Estimated by a model fitted to DFT

* alpha-Al2O3 (R-3c), As_Al substitution next to a Cu_i interstitial: ML-HSE06 binding energy (positive if they attract) (Fermi level at the conduction band's bottom) 1.44 eV